ML-r2SCAN meta-GGA gives a dilute Te solute in Mg (space group I4/mmm) an enthalpy of dissolution of the solute from its elemental form of -0.31 eV.
ML-r2SCAN+U and HSE06 predicts that GaGeWO6 (space group P42nm) has an optical dielectric constant of 4.89.
ML-r2SCAN+rVV10 with HSE06 band edges gives P-6m2 TaN(10-10) on P63mc BeO(10-10) (remark: this method failed a lab check) an electron barrier height of 5.58 eV.
ML-r2SCAN on a learned potential's paths gives Ca migration by the interstitial mechanism in CaNi2P2 (space group I4/mmm) (path: the easiest) a migration barrier of 0.41 eV.
ML-HSE06 + SOC gives In0.1875Ga0.8125As0.375Sb0.625/In0.5625Al0.4375As0.5P0.1875Sb0.3125 on In0.875Ga0.125As(001) (remark: this method failed a lab check) an Ev(In0.1875Ga0.8125As0.375Sb0.625) - Ev(In0.5625Al0.4375As0.5P0.1875Sb0.3125) of 0.42 eV.
ML-r2SCAN with hybrid band edges predicts that an a-ScO0.91N0.39/Si stack (remark: a learned potential made the glass; this method failed a lab check) has an Ec(Sc1O0.91N0.39) - Ec(Si) of 1.10 eV.
ML-r2SCAN+rVV10 gives the Co3ZnCd4S8(1 0 1) surface (space group C2) a surface energy γ of 0.72 J m⁻².
ML-HSE06 hybrid DFT gives the Nb_Hf defect in hafnium titanate (space group P-1) (remark: further charges may be stable) an E(0/-1) - E_VBM of 4.23 eV.
ML-r2SCAN+rVV10 gives amorphous In43Sn37Zr20 oxide (remark: a learned potential made the glass) an energy of formation from the elements of -2.17 eV/atom.
ML-r2SCAN+rVV10 with HSE06 band edges predicts that Ta3Al2C (110)/ZnSe (111)A, coincidence cell 3 (remark: this method failed a lab check) has an electron barrier height of 0.81 eV.
ML-r2SCAN meta-GGA predicts that amorphous La88P12 oxide (remark: a learned potential made the glass) has a static k value of 24.0.
ML-r2SCAN+rVV10 predicts that monolayer GaSe contacted by Ag (110) has a work of separation without relaxation of 0.53 J m⁻².
ML-HSE06 + SOC gives the InxGa1−xSb (x = 0.1875)/In0.5Al0.0625Ga0.4375As heterojunction, pseudomorphic on MgS0.1875Se0.8125(110) (remark: this method failed a lab check) an Ec(In0.5Al0.0625Ga0.4375As) - Ec(In0.1875Ga0.8125Sb) of -0.53 eV.
ML-HSE06 hybrid DFT gives TlCrAgO6 (space group C2/c) an estimated band-gap energy of 1.50 eV.
ML-r2SCAN+rVV10 predicts that Lu4Na3KSe8 (space group R-3m) has a bulk modulus B0 of 46.1 GPa.
ML-r2SCAN meta-GGA predicts that Au4Cd2Mg2CaO11 (space group I4/m) has a direction-averaged phonon thermal conductivity of the isotopically pure crystal at room temperature from the Boltzmann transport equation with r2SCAN of 5.0 W/mK.
an ML model of a dielectric-dependent hybrid + SOC gives the β-Al0.75In0.5Ga0.75O3/β-(AlxIn1−x)2O3 (x = 0.75) heterojunction, pseudomorphic on β-AlGaO3(010) (remark: this method failed a lab check) an Ev(β-Al0.75In0.5Ga0.75O3) - Ev(β-Al1.5In0.5O3) of 0.32 eV.
ML-r2SCAN meta-GGA predicts that a crystalline Mo3TaC4/a-Al2O3 stack, with 4.5 O/nm² at the interface (remark: a learned potential made the glass; this method failed a lab check) has an effective metal work function of 4.39 eV.
ML-r2SCAN meta-GGA gives the Mo2KSbO8(0 0 1) surface (space group P-1) a surface energy γ of 0.19 J m⁻².
ML-r2SCAN meta-GGA predicts that Sc3RuCr2Ga3 (space group I-42m) has a bulk modulus B0 of 99 GPa.
ML-r2SCAN with HSE06's shift gives melt-quenched amorphous (Y2O3)0.76(Ga2O3)0.24 (remark: a learned potential made the glass; this method failed a lab check) an estimated Tauc gap of 4.90 eV.
ML-r2SCAN+rVV10 gives SnOHN (space group P21/c) a ΔHf of -0.85 eV/atom.
ML-r2SCAN with HSE06 band edges gives the P_Ga defect in Al3GaN4 (space group P-43m) (Δμ at the growth limit of lowest defect ΔHf) (remark: further charges may be stable) an energy of defect formation with the Fermi level at the gap centre of 1.35 eV.
ML-r2SCAN meta-GGA gives ZnTi2N2 (space group I4/mmm) a modulus of elasticity in shear of 90 GPa.
ML-r2SCAN+rVV10 predicts that Ba8SbP4 (space group C2/m) has an estimated band-gap energy of 0.00 eV.
ML-r2SCAN+rVV10 with HSE06 band edges predicts that PdTe (10-10)/PbBi2S4 (001) (remark: this method failed a lab check) has an electron barrier height of 0.08 eV.
ML-r2SCAN+rVV10 gives Na2Ti2O (space group P-3m1) an estimated band-gap energy of 0.00 eV.
ML-r2SCAN+U predicts that La12MnS20 (space group C2) has an estimated band-gap energy of 0.31 eV.
ML-r2SCAN+rVV10 gives amorphous As21S46Sb33 (remark: a learned potential made the glass) an energy of formation from the elements of -0.10 eV/atom.
ML-r2SCAN meta-GGA predicts that the V_Rb⁰ defect in ThRb2Te3 (space group C2/m) (rubidium chemical potential at its upper limit) has a defect formation enthalpy ΔHf of 3.33 eV.
an ML model of the study of a defect (r2SCAN, against HSE06's band edges) gives the H_i defect in C3S (space group P63mc) (remark: further charges may be stable) a mid-gap defect formation energy in the most favourable chemical-potential limit of 0.83 eV.
ML-r2SCAN meta-GGA predicts that the TiCr2/InP (110) interface has an energy per unit interface area of 0.00 J m⁻².